Answer: the room-temperature ML-estimated thermal expansion coefficient of Ta4Ni2C0.8O0.2 is 6.7 10⁻⁶/K.
Ca₄ErO₁₀Rh₃: ML-estimated CTE = 7.9 ×10⁻⁶ K⁻¹